Machine-learning estimates, not calculations

crystal, space group, case, theory, remark, result
2H-MoS2, P63/mmc, single P atom replacing Mo paired with a single O interstitial at nearest-neighbour distance, ML-estimated HSE06, shallow levels aren't counted, "0/-1 level, VBM-referenced 0.32 eV"
cubic GaSb, -, nearest-neighbor pair of Cu replacing a Ga atom and Cd in place of one Ga atom, ML-HSE06, shallow levels aren't counted, energy of the 0/-1 transition above the valence band top 0.1 eV
wurtzite AlN, -, Mo on Al's site next to O on N's site, ML-HSE06, shallow levels aren't counted, E(+1/0) − E_VBM 3.71 eV
argutite (GeO2), -, Fe_Ge-V_O pair, ML-HSE06, -, binding energy with pair and constituents neutral 2.28 eV
θ-Al2O3, -, complex of the Fe_i defect and interstitial Al at nearest-neighbour separation, estimated HSE06, -, binding energy (positive if they attract) (Al_i(+2) + Fe_i(0) → Al_i–Fe_i(+2)) 0.72 eV
tetragonal SrTiO3, -, nearest-neighbor pair of Sn on the Sr site and Fe in place of one Sr atom, ML-estimated HSE06, shallow levels aren't counted, charge transition level (+2/0) below the conduction band minimum 0.78 eV
wurtzite ZnO, -, Ga_Zn-Mg_Zn complex, ML-predicted HSE06, -, fixed-charge binding energy for Ga_Zn(+1) + Mg_Zn(0) → Ga_Zn–Mg_Zn(+1) -0.02 eV
monoclinic HfO2, P21/c, In on Hf's site next to interstitial O, ML-estimated HSE06, -, defect-pair binding energy for In_Hf(0) + O_i(+2) → In_Hf–O_i(+2) 0.7 eV
fluorite CaF2, -, gallium in place of one fluorine atom paired with the calcium vacancy, ML-estimated HSE06, shallow levels aren't counted, location of ε(+3/+2) above the valence band edge 1.82 eV
zinc-blende SiGe, F-43m, "V_Si-Fe_i pair, an ordered alloy", estimated HSE06, shallow levels aren't counted, ε(-1/-2) referenced to the valence band edge 0.72 eV
Ga2O3, C2/m, "interstitial Mn in charge state +1, β-phase", surrogate r2SCAN, -, long-range migration barrier 0.32 eV
cubic Y2O3, -, one Mn atom in an interstitial position and a single C atom replacing Y side by side, estimated HSE06, shallow levels aren't counted, E(+4/+3) − E_VBM 1.58 eV
monoclinic ZrO2, -, barium at a zirconium site next to a Cd_Zr substitution, ML-HSE06, shallow levels aren't counted, ε(0/-1) above the valence band maximum 1.16 eV
ZrSiO4, I41/amd, "C_O bound to a nearest-neighbour O vacancy in the -2 charge state, zircon-type", estimated r2SCAN, -, migration barrier 3.91 eV
rutile TiO2, P42/mnm, nearest-neighbour configuration of W at a site normally held by Ti and a single Y atom replacing Ti, ML-HSE06, shallow levels aren't counted, E(0/-1) − E_VBM 3.14 eV
α-quartz SiO2, P3221, first-neighbour pair formed by a single P atom replacing O and an extra Li atom between lattice sites, estimated HSE06, -, pair binding energy at total charge 0 1.59 eV